Estimated by a model fitted to DFT

We ran ML-predicted HSE06 on the 1NN complex of substitutional Mo on the Ga site with one P atom in place of a host Ga atom in cubic GaSb and found that its binding energy in the neutral charge state is 0.29 eV.

We ran ML-HSE06 on an extra, interstitial copper atom beside sulfur on the carbon site in cubic diamond (C) and found that its binding energy (positive if they attract) (Fermi level at the valence band's top) is -2.4 eV.

When the W_Sr substitutional defect with one Si atom in place of a host Ti atom as its nearest neighbour in tetragonal SrTiO3 is calculated with ML-HSE06, the E_B (neutral) is -0.02 eV.

We ran estimated HSE06 on the B-on-C substitution as a nearest neighbour of the Al-on-C substitution in 4H-SiC and found that its pair binding energy at total charge +1 is 1.36 eV.

When the 1NN complex of the C-on-Ga substitution with a single Mo atom replacing Ga in wurtzite GaN [P63mc] is calculated with ML-estimated HSE06, the association energy for C_Ga(+1) + Mo_Ga(0) + e⁻ → C_Ga–Mo_Ga(0) is 0.87 eV.

When Sn substituting for Zn in the first coordination shell of a single Be atom replacing Zn in B4 ZnO is calculated with ML-estimated HSE06, the equilibrium binding energy at the conduction band's bottom is 0.2 eV.

We ran ML-HSE06 on one Be atom in an interstitial position and Si substituting for Hf on neighbouring sites in polar orthorhombic HfO2 and found that its charge-neutral pair binding energy is 1.7 eV.

We ran ML-HSE06 on interstitial nitrogen beside an iron atom at an interstitial site in monoclinic Ga2O3 and found that its binding energy (positive if they attract) (Fe_i(+2) + N_i(+1) → Fe_i–N_i(+3)) is -0.29 eV.